Surrogate-model predictions

Within surrogate HSE06, Li on the Ga sublattice as a nearest neighbour of the C-on-As substitution in zinc-blende GaAs (F-43m) is found to have an energy lowering upon pairing, C_As(-1) + Li_Ga(0) + h⁺ → C_As–Li_Ga(0) of 0.26 eV.
Within ML-estimated HSE06, a complex of In occupying one P site and Sc on the In sublattice at nearest-neighbour separation in zinc-blende InP is found to have a binding energy (Fermi level at mid-gap) of 0.29 eV.
A complex of sulfur at a phosphorus site and an extra, interstitial beryllium atom in zinc-blende GaP (F-43m) was studied in ML-predicted HSE06, where its binding energy of the neutral pair equals 0.32 eV.
The Ag_Si-As_O complex in alpha-quartz SiO2 (P3221) was studied in ML-HSE06, where its binding energy, neutral complex from neutral partners equals 6.56 eV.
One W atom in place of a host Hf atom paired with Si occupying one Hf site at nearest-neighbour distance in polar orthorhombic HfO2 was studied in ML-estimated HSE06, where its binding energy associated with Si_Hf(-2) + W_Hf(-1) → Si_Hf–W_Hf(-3) equals 0.04 eV.
A complex of N at an interstitial site and the Hf_Al substitutional defect at nearest-neighbour separation in θ-Al2O3 (C2/m) was studied in estimated HSE06, where its binding energy (positive if they attract) (Hf_Al(+1) + N_i(-1) → Hf_Al–N_i(0)) equals 1.39 eV.
An extra, interstitial Be atom paired with a Cr_i interstitial in wurtzite AlN was studied in surrogate HSE06, where its binding energy (positive if they attract) (Be_i(0) + Cr_i(+1) → Be_i–Cr_i(+1)) equals 1.04 eV.
The Sr_La-W_Al complex in rhombohedral LaAlO3 was studied in surrogate HSE06, where its energy lowering upon pairing, Sr_La(-1) + W_Al(-1) → Sr_La–W_Al(-2) equals -0.06 eV.
Within ML-predicted HSE06, interstitial Cl next to interstitial O in silicon is found to have a binding energy (Fermi level at mid-gap) of 0.72 eV.
Within estimated HSE06, a nearest-neighbor pair of a Ti_i interstitial and In substituting for Sr in tetragonal SrTiO3 (I4/mcm) is found to have a fixed-charge binding energy for In_Sr(0) + Ti_i(+2) → In_Sr–Ti_i(+2) of 0.8 eV.
Within ML-HSE06, Sn on Si's site next to interstitial H in β-Si3N4 (P63/m) is found to have a binding energy of the neutral pair of 0.37 eV.
Within ML-predicted HSE06, a nearest-neighbor pair of a H_i interstitial and Mg on the Si site in sinoite (Si2N2O) is found to have a defect-pair binding energy for Mg_Si(-2) + H_i(-1) → Mg_Si–H_i(-3) of -0.94 eV.
Within surrogate HSE06, the 1NN complex of the Sc-on-Hf substitution with S at a site normally held by O in Hf0.5Zr0.5O2 in hafnia's polar orthorhombic form, with Hf and Zr in alternate (001) planes is found to have a charge-conserving binding energy for S_O(0) + Sc_Hf(-1) → S_O–Sc_Hf(-1) of 0.22 eV.
Be on La's site next to interstitial Mn in hexagonal La2O3 (P-3m1) was studied in surrogate HSE06, where its binding energy (Fermi level at mid-gap) equals 1.61 eV.
Within ML-estimated HSE06, F on C's site next to interstitial K in 4H-SiC is found to have a binding energy of the pair in charge state +4 of -1.08 eV.
Within estimated HSE06, Sc in place of one In atom next to a F interstitial in bixbyite In2O3 is found to have a neutral-state association energy of 0.42 eV.
Within surrogate HSE06, the P_Ca-Cl_i pair in CaF2 (Fm-3m) is found to have a binding energy of the +2 complex of 2.46 eV.
Within ML-estimated HSE06, Si on O's site next to Y on Zn's site in wurtzite ZnO is found to have a neutral complex dissociation energy of 0.03 eV.
Within surrogate HSE06, the Na-on-Ge substitution adjacent to the V_Ge defect in rutile GeO2 is found to have a pair binding energy (Na_Ge(0) + v_Ge(0) → Na_Ge–v_Ge(0)) of 2.55 eV.
An interstitial Mn atom and a vacant O site side by side in anatase TiO2 was studied in ML-predicted HSE06, where its fixed-charge binding energy for v_O(+2) + Mn_i(0) → v_O–Mn_i(+2) equals 0.36 eV.
The 1NN complex of O at an interstitial site with O at an interstitial site in diamond-cubic Ge (Fd-3m) was studied in ML-estimated HSE06, where its binding energy for all-neutral constituents equals 0.6 eV.
Within ML-HSE06, the Ta_Zr-Ti_Zr pair in monoclinic ZrO2 is found to have a reaction energy gain for Ta_Zr(+1) + Ti_Zr(-1) → Ta_Zr–Ti_Zr(0) of 0.28 eV.
The N_O-Zn_Zr complex in ZrSiO4 (I41/amd) was studied in ML-predicted HSE06, where its binding energy (positive if they attract) (N_O(+2) + Zn_Zr(-1) → N_O–Zn_Zr(+1)) equals 3.2 eV.
The 1NN complex of interstitial Cr with the Ga_Cu substitutional defect in Cu2O (Pn-3m) was studied in ML-HSE06, where its fixed-charge binding energy (q = +2) equals -0.06 eV.